None of the values below was calculated or measured; each is a machine-learned estimate of what the named method would yield. Some random noise has been added.

The relaxed film-substrate work of separation that surrogate r2SCAN+rVV10 assigns to B-ended scandium diboride (0001) covered first with Cl impurities at 7.2e14 cm⁻² and then with tin(100) (remark: this method has passed no lab check, and failed one on pairs that react) is 0.4 J/m².
For the relaxed work of separation (cost per unit area of detaching the film, with the impurity on the more favourable face) for cobalt(0001) bonded to barium oxide (001) with 9.2e14 Cl atoms per square centimetre in between (remark: not checked against measurements), the surrogate r²SCAN value is about 0.51 J/m².
For a film of palladium(111) on yttrium orthosilicate (001) with 8.3e14 atoms/cm² of N at the interface (remark: this method failed a lab check: a work of adhesion's change between two substrates), the surrogate r2SCAN+rVV10 impurity-modified work of separation is about 0.5 J/m².
This section concerns Ta-ended ditantalum nitride (0001) covered first with 7.5 Mn atoms per square nanometre and then with indium(101) (remark: this method has passed no lab check, and failed one on pairs that react), whose separation energy per unit area (after relaxation, impurity kept on the side that minimizes the energy) in surrogate r2SCAN+rVV10 is 3.3 J/m².
Using surrogate r2SCAN+rVV10, we find that the relaxed interfacial work of separation for the lanthanum(001)/lanthanum oxide (0001) junction incorporating 7.5e14 atoms/cm² of B (remark: this method failed a lab check: a work of adhesion's change between two substrates) is 0.9 J/m².
Result for a layer of palladium(001) on a substrate of Sr-ended strontium stannate (010) with an amount of Cl equivalent to 1 ML sandwiched between them (remark: this method failed a lab check: a work of adhesion's change between two substrates), surrogate r2SCAN+rVV10 level, relaxed adhesion energy (work per area to split the interface, minimized over which surface keeps the impurity): 0.9 J/m².
The surrogate r²SCAN value of the relaxed work of separation (cost per unit area of detaching the film, with the impurity on the more favourable face) for silver(111)/vanadium disilicide (11-21) with 5.7 Mn atoms per square nanometre between film and substrate (remark: not checked against measurements) is 2.0 J/m².
Entry for the nickel(001)/lithium tantalate (11-20) interface after the addition of 2.5 atoms of H per square nanometre (remark: this method failed a lab check: a work of adhesion's change between two substrates): surrogate r2SCAN+rVV10 separation energy per unit area (after relaxation, impurity kept on the side that minimizes the energy) = 1.75 J/m².
In the surrogate r²SCAN description of tin(100) on C54-structured titanium disilicide (001) with 2.6 Cr atoms per square nanometre where the two meet (remark: not checked against measurements), the work of separation is about 1.63 J/m².
System: the interface between titanium nitride (001) and ruthenium monosilicide (110) containing P at 0.46 monolayer coverage (remark: this method has passed no lab check, and failed one on pairs that react); functional: surrogate r2SCAN+rVV10; interfacial work of separation: about 1.7 J/m².
